Learned estimates of DFT results for possibly hypothetical materials

We ran ML-r2SCAN+rVV10 on Ag(111) on MgB2(10−11) (aluminium diboride structure) (remark: this method failed a lab check) and found that its interfacial cleavage energy is 2.02 J m⁻².
We ran ML-r2SCAN+rVV10 on Rh(111) on PtSi(111) (MnP structure) (remark: this method failed a lab check) and found that its interfacial cleavage energy is 3.92 J m⁻².